* Cs3NbO2(O2)2 (space group Fmm2, No. 42): ML-HSE06 estimated band gap Eg 4.92 eV
* Ag3CuF6 (space group P21/c, No. 14): ML-HSE06 estimated band gap Eg 1.37 eV
* ZrTaCo2SbTe (space group P-4m2, No. 115): ML-DD-r2SCANH with spin-orbit coupling estimated band gap Eg 1.11 eV
* Mn5RuF6 (space group R32, No. 155): ML-HSE06 estimated band gap Eg 1.82 eV